Machine-learning estimates, not calculations

formula & space group & case & theory & remark & result \\
\hline
hafnon, HfSiO4 & - & nearest-neighbor pair of substitutional B on the Si sublattice and an Al atom occupying a Si site & ML-HSE06 & shallow levels aren't counted & transition level above valence band (+1/0) 0.54 eV \\
HfZrO4 & Pc & Re_Hf substitution paired with a vacant hafnium site, an ordered alloy & ML-predicted HSE06 & shallow levels aren't counted & transition level above valence band (-6/-7) 5.5 eV \\
monoclinic HfO2 & - & extra Cr atom between lattice sites paired with an interstitial Cr atom at nearest-neighbour distance & estimated HSE06 & shallow levels aren't counted & energy of the -1/-2 transition above the valence band top 5.19 eV \\
hexagonal La2O3 & - & Ge on La's site next to interstitial Mn & ML-HSE06 & shallow levels aren't counted & ε(0/-1) above the valence band maximum 3.83 eV \\
low quartz (SiO2) & - & nearest-neighbor pair of Y in place of one Si atom and substitutional Na on the Si sublattice & estimated HSE06 & shallow levels aren't counted & energy of the 0/-1 transition above the valence band top 2.4 eV \\
In0.5Ga0.5As, with In and Ga in alternate (001) planes (the real alloy is mostly random) & - & complex of a Ba_Ga substitution and Hf on the Ga site & estimated HSE06 & shallow levels aren't counted & transition level above valence band (+2/+1) 0.01 eV \\
bixbyite In2O3 & Ia-3 & Mo on In's site next to Sc on In's site & ML-HSE06 & shallow levels aren't counted & transition level above valence band (+3/+2) 1.64 eV \\
4H-SiC & P63mc & nearest-neighbor pair of zinc substituting for carbon and silver on the carbon site & ML-estimated HSE06 & shallow levels aren't counted & transition level for 0/-1 relative to the VBM 1.51 eV \\
θ-Al2O3 & - & nearest-neighbour pair of the Ag-on-Al substitution and a single Si atom replacing Al & ML-predicted HSE06 & shallow levels aren't counted & 0/-1 level, VBM-referenced 1.87 eV \\
β-Si3N4 & - & Mn atom at an interstitial site beside Cd in place of one Si atom & ML-estimated HSE06 & shallow levels aren't counted & ε(+1/0) referenced to the valence band edge 1.08 eV \\
monoclinic ZrO2 & P21/c & Ca at a Zr site paired with interstitial Co & ML-HSE06 & shallow levels aren't counted & thermodynamic charge transition level (+2/+1) from the valence band 0.36 eV \\
h-BN & P63/mmc & P on B's site next to Si on B's site & estimated HSE06 & shallow levels aren't counted & 0/-1 ionization level above the VBM 3.96 eV \\
wurtzite gallium(III) nitride & - & Li at an interstitial site neighboring vanadium at an interstitial site & ML-predicted hybrid DFT (HSE06) & shallow levels aren't counted & trap level E$_{t}$ − E$_{v}$ (3+/2+) 1.59 eV \\
crystalline InGaZnO4, with Ga and Zn ordered in rows & - & first-neighbour pair formed by Y occupying one Ga site and the O interstitial & estimated HSE06 & shallow levels aren't counted & transition level above valence band (+2/+1) 0.26 eV \\
bulk 2H-WS2 & - & O interstitial beside Si at a W site & surrogate HSE06 & shallow levels aren't counted & thermodynamic 0/-1 level above the valence band 0.51 eV \\
fluorite CeO2 & - & nearest-neighbor pair of P in place of one O atom and C in place of one Ce atom & ML-HSE06 & shallow levels aren't counted & transition level above valence band (+1/-1) 2.31 eV \\
rutile GeO2 & - & F on O's site next to Mn on Ge's site & ML-HSE06 & shallow levels aren't counted & +2/+1 level relative to the VBM 0.76 eV \\
rhombohedral perovskite LaAlO3 & - & nearest-neighbor pair of a Re_Al substitution and Mn at an Al site & ML-estimated HSE06 & shallow levels aren't counted & 0/-1 thermodynamic level (from VBM) 4.31 eV \\
diamond-cubic Ge & Fd-3m & O on Ge's site next to Sn on Ge's site & ML-predicted HSE06 & shallow levels aren't counted & E(0/-1) − E_VBM 0.69 eV \\
rock-salt MgO & - & Ag on Mg's site next to Na on Mg's site & surrogate HSE06 & shallow levels aren't counted & transition level above valence band (0/-1) 1.17 eV \\
Si-I & - & S substituting for Si directly beside the Ni_i defect & ML-HSE06 & shallow levels aren't counted & transition level above valence band (+2/+1) 0.39 eV \\
rutile TiO2 & - & nearest-neighbor pair of Sn on the Ti site and Re replacing a Ti atom & ML-HSE06 & shallow levels aren't counted & ε(+2/+1) above the valence band maximum 2.48 eV \\
β-Ga2O3 & - & Be_Ga substitutional defect as a nearest neighbour of the As_O substitutional defect & ML-HSE06 & shallow levels aren't counted & 0/-1 ionization level above the VBM 2.95 eV \\
GaAs (gallium monoarsenide) & - & interstitial chromium complexed with interstitial vanadium & estimated HSE06 & shallow levels aren't counted & transition level ε(3+/2+) measured from the VBM 0.08 eV \\